Estimates from a network trained on simulations for materials that may not exist (not calculations)

With ML-r²SCAN+rVV10, we obtain for P63/mmc Nb2GaC(0001) on P4/nmm SnO(001), fit 2 (remark: this method failed a lab check) a W_sep of 1.87 J/m2.
Calculations on the (100) surface of Rh4Al13 (space group C2/m) with an ML model of the study of adsorption in HSE06+D4 (starting from r²SCAN+rVV10's structures) yield an energy of adsorption of sulfur from D4-corrected HSE06 of -2.13 eV.
With ML-r²SCAN+rVV10, we obtain for TaCu₃Po₄ (space group P-43m, No. 215) an εs of 10.2.
Calculations on I41/amd TiO2(112) on I4/mcm AgTbF4(100) with ML-r²SCAN+rVV10 with HSE06 band edges (remark: 4f levels left out) yield a valence band offset (TiO₂ relative to AgTbF₄) of -0.24 eV.
Calculations on tetraarsenic triselenide (space group R-3m, No. 166) with ML-r²SCAN+D4 yield a compression modulus of 36.0 GPa.
Calculations on the Os (10-10)–single-layer phosphorene interface with ML-r²SCAN+rVV10 yield a Wad (unrelaxed) of 5.03 J/m2.
With ML-DFT (r2SCAN), we obtain for a (10-1)-oriented AlAsCN surface (space group C2, No. 5) an ionization potential of 5.09 eV.
With ML-HSE06+SOC, we obtain for Hg0.5625Zn0.125Mg0.3125Se0.625Te0.375/In0.625Al0.375P on InP(001) (remark: this method failed a lab check) a conduction band offset (In₀.₆₂₅Al₀.₃₇₅P relative to Hg₀.₅₆₂₅Zn₀.₁₂₅Mg₀.₃₁₂₅Se₀.₆₂₅Te₀.₃₇₅) of 0.93 eV.
Calculations on the (010) facet of VNbO₄ (vanadium niobium oxide) (space group Cmmm, No. 65) with ML-DFT (r2SCAN) yield a ΔE_H* (r2SCAN) of 0.34 eV.
With ML-DFT (r2SCAN), we obtain for MnFeRhGe (manganese iron rhodium germanide) (space group Pmn2₁, No. 31) a predicted band gap Eg of 0.00 eV.
Calculations on the tetragonal SmSF (001)/orthorhombic PtF₄ (010) interface, coincidence cell 2 with ML-r²SCAN+rVV10 with HSE06 band edges (remark: 4f levels left out) yield a valence band offset (SmSF relative to PtF₄) of 1.05 eV.
Calculations on the (31-1) facet of Er₃Ga₅O₁₂ (erbium gallium oxide) (space group C2/m, No. 12) with ML-DFT (r2SCAN) (remark: 4f levels left out) yield an ionization potential of 6.37 eV.
Calculations on a Ti (0001) coating on zinc blende-type BAs (110) with ML-r²SCAN+rVV10 (remark: this method failed a lab check) yield a W_sep of 3.55 J/m2.
Calculations on intermetallic Ca₅Ni₄ (space group C2/m, No. 12) with ML-DFT (r2SCAN) yield an average linear thermal expansivity at T = 300 K of 15.7 ×10⁻⁶ K⁻¹.
Calculations on the Co (0001)–single-layer phosphorene interface with ML-r²SCAN+rVV10 yield a Wad (unrelaxed) of 3.27 J/m2.
With ML-DFT (r2SCAN), we obtain for CuCoCr₄S₈ (copper cobalt chromium sulfide) (space group F-43m, No. 216) a compression modulus of 94 GPa.
With ML-r²SCAN+rVV10, we obtain for a Cu (111) coating on K-terminated cubic perovskite-type KMgF₃ (001) (remark: this method failed a lab check) a W_sep of 0.30 J/m2.
With ML-r²SCAN with HSE06 band edges, we obtain for HfSi on N-terminated diamond(110) (remark: this method failed a lab check) a ΦBn of 2.76 eV.
With ML-hybrid DFT (HSE06), we obtain for the (011) facet of La₃ScS₆ (lanthanum scandium sulfide) (space group P2₁/m, No. 11) (from the bulk band edges) an ionization potential of 6.03 eV.
With ML-DFT (r2SCAN), we obtain for a crystalline Ni₃Ti/amorphous Al₂O₃ stack (remark: a learned potential made the glass; this method failed a lab check) an effective workfunction Φ_eff of 4.25 eV.
Calculations on a W/CdS (0001) Schottky junction with ML-DFT (r2SCAN) yield an interface energy of 1.35 J/m2.
With an ML model of a dielectric-dependent hybrid+SOC, we obtain for the NaSb₀.₇₅Nb₀.₂₅O₃/BiScO₃ interface, (001) orientation, at the in-plane lattice constant of KTaO₃ (remark: this method failed a lab check) a conduction band offset (BiScO₃ relative to NaSb₀.₇₅Nb₀.₂₅O₃) of 1.22 eV.
With ML-r²SCAN+rVV10 with HSE06 band edges, we obtain for the point defect As_S in boron monosulfide (space group R-3m, No. 166) (remark: further charges may be stable) a (0/-) charge transition level above the VBM of 0.84 eV.
With ML-DFT (r2SCAN), we obtain for the (110) facet of MgZn₃O₄ (magnesium zinc oxide) (space group Pmn2₁, No. 31) (from the bulk band edges) an ionization potential of 6.25 eV.